# Machine-learning estimates (not calculations)

crystal; symmetry; case; method; ionization potential (IP) [eV]
(001)-oriented SrFe₂Nb₄O₁₄ surface; P1̄; from the bulk band edges; ML-r2SCAN+U; 7.17